the In0.0625Al0.5Ga0.4375As0.1875Sb0.8125/AlP heterojunction, pseudomorphic on In0.8125Al0.1875P(001) was studied in ML-HSE06 + SOC (remark: this method failed a lab check), where its conduction band offset of AlP with respect to In0.0625Al0.5Ga0.4375As0.1875Sb0.8125 equals -0.6 eV.

Within an ML model of a dielectric-dependent hybrid + SOC, the Sr0.5Pb0.5Zr0.5Sn0.5O3/NaTaO3 heterojunction, pseudomorphic on Ba0.5Pb0.5HfO3(001) (remark: this method failed a lab check) is found to have a conduction band offset of NaTaO3 with respect to Sr0.5Pb0.5Zr0.5Sn0.5O3 of -1.2 eV.

A (010) slab of Al1 Pd1 (space group Cmcm) was studied in ML-DFT-r2SCAN, where its vacuum work function equals 4.6 eV.

rock salt-structured NaCl(001) with an Au(111) overlayer was studied in ML-r2SCAN+rVV10 with HSE06 band edges, where its electron Schottky barrier equals 3.7 eV.

Nb1 Ru2 (space group I4/mmm) was studied in ML-DFT-r2SCAN, where its plasma energy equals 5.8 eV.

Pb2 Pd1 S4 (space group Imma) was studied in ML-DFT-r2SCAN, where its plasma energy equals 1.6 eV.

Within ML-DFT-r2SCAN, Fe3 Ge1 Ni2 Sn6 Zr3 (space group Cmce) is found to have a formation energy per atom of -0.3 eV per atom.

Within ML-DFT-r2SCAN, a (001) slab of Al1 La14 Y1 (space group P4/mmm) is found to have a vacuum work function of 2.9 eV.